Neither calculated nor measured, every value below is a machine-learned model's estimate of what the named method would find. Some random noise has been added.

ML-predicted HSE06 | a monovacancy with one Al and one Se substituted in its first shell in Si (Fd-3m) (remark: all defects neutral) | overall binding energy | about 4.17 eV
Next is one S atom in an interstitial position directly beside N at an interstitial site in germanium, where ML-predicted HSE06 puts the pair binding energy (energy of the isolated neutral defects minus that of the neutral pair) at 2.3 eV.
With exchange and correlation described by ML-predicted HSE06, the binding energy for an interstitial Cl atom with the vanadium interstitial as its nearest neighbour in quartz-type GeO2 (remark: all defects neutral) is 4.13 eV.
Result for Al(001) in contact with HfC(110) (rock salt structure) across an interface containing Ti at an areal density of 12.1 nm^-2 (remark: not checked against measurements), ML-predicted r2SCAN level, interfacial work of separation: 3.6 J/m².
Here the interfacial segregation energy for a single Pd interstitial at the buried interface of Zn (hcp)-covered Si(001) (remark: an idealized interface) is given by ML-predicted r2SCAN as -2.17 eV.
The short answer is that the ML-predicted r2SCAN+rVV10 work of separation (relaxed, with the impurity staying on whichever surface gives the lower energy) for the Ir(111)/Na2O(111) (antifluorite structure) interface with Cr at an areal density of 5.8 nm^-2 (remark: this method failed a lab check: a work of adhesion's change between two substrates) is about 2.65 J/m2.
Within ML-predicted r2SCAN, the segregation energy per atom (most stable interface position minus a position inside the semiconductor) for As occupying one Ge site sitting between the Ta film and the Ge(111) surface (remark: an idealized interface) comes to -1.4 eV.
Turning to an interface holding F at 14.2 atoms per nm² between In(101) and rutile-type MgF2(110) (remark: not checked against measurements), the ML-predicted r2SCAN relaxed work of adhesion amounts to about 0.77 J/m2.
In the ML-predicted HSE06 description of the centre in TiO2 (P42/mnm) resulting from the capture of Mn at an interstitial site by a vacancy left by a missing O atom, the pair dissociation energy (energy needed to split the neutral pair into isolated neutral defects) is 0.1 eV.
Q: What is the ML-predicted r2SCAN bulk-to-interface segregation energy for substitutional In at an interface site in the ReSi (relaxed from COD 4124670)/SiGe(001) stack (remark: an idealized interface)? A: -0.8 eV.
For Ni at an interstitial site at the buried interface of Mo (bcc)-covered Si(110) (remark: an idealized interface), the ML-predicted r2SCAN segregation energy (best interface site versus semiconductor bulk, negative values favour pile-up) is -1.3 eV.
